Formula  Symmetry  Case  Method  Remark  Result
tetragonal CrNi14Pt7Rh  P-4m2  -  ML-r²SCAN, from the Fermi surface  -  directionally averaged Drude plasma energy 4.56 eV
monoclinic Li2MgNpSe4  P2/m  -  ML-DD-RSH-CAM with spin-orbit coupling  -  estimated energy gap 2.16 eV
tetragonal BaZn2Sc2  I4/mmm  -  ML-r²SCAN  -  formation enthalpy -0.17 eV atom⁻¹
I41/a SrMoO4(001) on R-3m RbLuS2(0001)  -  -  ML-r²SCAN+rVV10 with HSE06 band edges  -  hole barrier from the film into the substrate -4.60 eV
triclinic SrVSiO5  P-1  at a temperature of 300 K  ML-r²SCAN  -  phonon thermal conductivity of the isotopically pure crystal 5.7 W m⁻¹ K⁻¹
amorphous Si28Sb12Te34S26  -  -  ML-r²SCAN+D3  a learned potential made the glass  estimated electronic gap not counting tail states 1.69 eV
tetragonal elemental gallium (Ga)  I4/mmm  dilute Al solute  ML-r²SCAN  -  solution enthalpy referenced to the pure solute element 0.26 eV
HfRh–Si(001) interface, with segregated H  -  -  ML-r²SCAN  -  interface energy E_int 0.24 J m⁻²
crystalline Ti3ScC4 deposited on amorphous HfO2  -  -  ML-r²SCAN  a learned potential made the glass; this method failed a lab check  effective workfunction Φ_eff 3.51 eV
(110) tetragonal W4Cr5 surface  I4/mmm  -  ML-r²SCAN  -  work function Φ 4.78 eV
orthorhombic hafnium zirconate (HfZrO4)  P212121  -  ML-r²SCAN  without LO-TO splitting  ω_max(Γ) 770 cm-1
rhombohedral Ag2SnBr6  R-3  -  ML-r²SCAN+rVV10  -  estimated energy gap 1.44 eV
amorphous Si0.9Sr0.1O1.63N0.18/4H-SiC heterojunction  -  -  ML-r²SCAN with hybrid band edges  a learned potential made the glass; this method failed a lab check  electron barrier from the semiconductor into the insulator 2.59 eV
Immm RbO(001) on R-3m Bi2Te3(0001)  -  -  ML-r²SCAN+rVV10  this method failed a lab check  work of interfacial separation 0.34 J m⁻²
triclinic Cs3NpSnHgTe5  P1  -  ML-HSE06  -  estimated energy gap 1.27 eV
tetragonal magnesium germanium nitride (MgGeN2)  I-42d  magnesium-site nickel (NiMg)  ML-r²SCAN with HSE06 band edges  further charges may be stable  ε(+/0) − Ev 1.19 eV
I4/mmm Na2HgO2(110) on P21/c ZnAs2(100)  -  -  ML-r²SCAN+rVV10  this method failed a lab check  work of interfacial separation 0.58 J m⁻²
Co(0001) on ZnF2(100) (rutile structure)  -  -  ML-r²SCAN+rVV10 with HSE06 band edges  -  barrier height ΦBn 1.90 eV
amorphous In50Ga28Fe11Al11 oxide  -  -  ML-r²SCAN+rVV10  a learned potential made the glass  mass density 5.93 g/cc
rhombohedral Ac2CuSbTe2Se3  R3m  temperature: 300  ML-r²SCAN+rVV10  -  isotopically pure average lattice thermal conductivity at 300 K (r2SCAN, BTE) 0.77 W m⁻¹ K⁻¹
ScNi2Ga–H-terminated diamond(001) interface  -  -  ML-r²SCAN  -  interface energy E_int 1.41 J m⁻²
Ga4As3NO8  I-4  -  ML-r²SCAN  -  formation enthalpy -1.43 eV atom⁻¹
Fe51Co13Ti27Ta9 glass  -  -  ML-r²SCAN  a learned potential made the glass  energy of formation ΔEf 0.01 eV atom⁻¹
LaRuP  Pnma  (011) surface  ML-RPBE  -  RPBE ΔE_ads(*N) -0.47 eV